Rough figures, taken from calculations and perturbed at random

approximate HSE06 predicts that C on N's site next to interstitial H in BN (F-43m) has a transition level ε(0/−2) measured from the VBM of 5.37 eV.

approximate HSE06 gives Te on Si's site next to Te on Si's site in diamond cubic Si (Fd-3m) a transition level ε(+1/0) measured from the VBM of 1.56 eV.

approximate HSE06 gives Si on Zr's site next to interstitial F in monoclinic ZrO2 (P21/c) (remark: some electrons of Si_Zr–F_i(-3) may be the host's own; Si_Zr–F_i can rearrange into a lower defect) a transition level ε(−1/−3) measured from the VBM of 5.18 eV.

approximate HSE06 predicts that the O_i-Ge_Al complex in alpha-alumina has a transition level ε(−1/−3) measured down from the CBM of 2.25 eV.

approximate r²SCAN predicts that Ru migration by the interstitial mechanism in La2O3 (P-3m1) (hexagonal, charge +2) (remark: If the spin changes on the way, to 2 unpaired electrons, the barrier in r2SCAN could be as low as 2.71 eV; If the spin changes on the way, to 2 unpaired electrons, the barrier in HSE06 could be as low as 2.69 eV) has a migration energy for two-dimensional diffusion in the (0 0 1) plane of 3.48 eV.

approximate HSE06 predicts that Sb hopping between interstitial positions in ordered zincblende SiGe (charge state +1) (remark: In r2SCAN a form with the displaced host atom further from the guest, or the host further rearranged, lies up to 0.2 eV below the lowest compact form; In r2SCAN the search met a form with two or more host atoms on other elements' sites, 1.3 eV under the path's top) has a 3D migration energy barrier Em of 0.89 eV.

approximate HSE06 gives the C_i-Ti_Si complex in 4H-silicon carbide an E_bind (positive means attraction) for neutral defects of 1.7 eV.

approximate HSE06 predicts that the Ta_Hf-Mg_Hf complex in ferroelectric orthorhombic hafnium oxide (remark: the host may rearrange around Mg_Hf–Ta_Hf(+2); a lower state of Mg_Hf–Ta_Hf(+2) may be missing; the host may rearrange around Mg_Hf(+1)) has an E_bind (positive means attraction) for (Mg_Hf–Ta_Hf)^{+2} formed from Mg_Hf^{+1} + Ta_Hf^{+1} of 0.71 eV.

approximate HSE06 gives the N_O-Ge_Y complex in C-type yttrium oxide an E_bind (positive means attraction) for (Ge_Y–N_O)^{+1} formed from Ge_Y^{+1} + N_O^{0} of 1.19 eV.

approximate HSE06 gives the Sn_Si-Ge_Si complex in low quartz (silica) a transition level ε(0/−1) measured from the VBM of 5.97 eV.

approximate HSE06 gives Cl on O's site next to N on O's site in beta-Ga2O3 (C2/m) a transition level ε(+1/0) measured from the VBM of 1.78 eV.

approximate HSE06 gives the V_B-Be_B complex in c-boron arsenide an E_bind (positive means attraction) for (Be_B–V_B)^{-1} formed from Be_B^{-1} + V_B^{0} of 0.11 eV.

approximate HSE06 predicts that the N_O-F_O complex in rhombohedral lanthanum aluminate (remark: the host may rearrange around F_O–N_O(+3)) has a transition level ε(+4/+3) measured down from the CBM of 3.95 eV.

approximate HSE06 predicts that Al on Hf's site next to N on O's site in HfZrO4 (Pc) (an ordered alloy) (remark: the host may rearrange around Al_Hf–N_O(+6); Al_Hf–N_O(+6) may not be converged; the host may rearrange around Al_Hf(+1); the host may rearrange around N_O(+5); N_O(+5) may not be converged) has an E_bind (positive means attraction) for (Al_Hf–N_O)^{+6} formed from Al_Hf^{+1} + N_O^{+5} of 3.89 eV.

approximate r²SCAN predicts that Zr hopping between interstitial positions in cuprite cuprous oxide (charge state +2) (remark: r2SCAN's barrier changed by -0.39 eV from the smaller supercell to the larger, so it may not be converged in the cell's size; In r2SCAN another form that isn't compact lies up to 0.2 eV below the one that the barrier counts from; The lowest form's or the saddle's largest moves, in the smaller cell and then in HSE06, add up to over 0.8 Å, so HSE06's value is less sure; At the highest saddle the closed shell isn't the lowest electronic state) has a 3D migration energy barrier Em of 0.57 eV.

approximate HSE06 gives Co migration by the interstitial mechanism in CaF2 (Fm-3m) (fluorite-type, charge +2, unpaired electrons: 3) (remark: By the program's test, r2SCAN's top is a crossing of two electronic states, and not a smooth saddle) a 3D migration energy barrier Em of 2.32 eV.